Surrogate-model predictions

cubic Ir(110)/antiperovskite Ti3InN(100) interface / estimated r2SCAN+rVV10 / interfacial work of separation 5.29 J m-2